Values estimated by a neural network for materials that may not exist (not first-principles results).

| compound | space group | theory | formation energy [eV atom⁻¹] |
|---|---|---|---|
| Bi6Sc4Ga5BO24 | I-4c2 | ML-hybrid DFT (HSE06) | -2.07 |